Machine-learning estimates, not calculations

{"compound": "Ag (111) (Fm-3m)/Sr4As2O (101) (I4/mmm) interface", "method": "ML-estimated r2SCAN+rVV10", "remark": "this method failed a lab check: work of separation", "work of separation W_sep [J m⁻²]": 1.05}
{"compound": "CdTe (110) (F-43m)/Sc2S3 (001) (Fddd) interface", "method": "ML-estimated r2SCAN+rVV10", "work of separation W_sep [J m⁻²]": 0.36}
{"compound": "film of Os (0001) on zinc blende-type SiC (110)", "method": "ML-estimated r2SCAN+rVV10", "remark": "this method failed its lab check", "work of separation W_sep [J m⁻²]": 4.11}
{"compound": "ZnGa2O4 (100) (Fd-3m)/Ba2ZnN2 (001) (I4/mmm) interface", "method": "ML-estimated r2SCAN+rVV10", "work of separation W_sep [J m⁻²]": 1.89}